# Values estimated by a neural network for real and hypothetical materials

Crystal & Space group & Case & Theory & Remark & ε(+1/0) − Ev [eV] \\
\hline
Cs2Ni3S4 & P63/mmc & F on S's site & ML-r²SCAN+rVV10 with HSE06 band edges & further charges may be stable & 0.86 \\